Values estimated by a neural network for possibly hypothetical materials (not first-principles results).

| Compound | Symmetry | Method | α_direct at λ = 589 nm [per μm] |
|---|---|---|---|
| Hf2 P2 S9 | Cmce, #64 | ML-r2SCAN shifted to the HSE06 gap | 0.0 |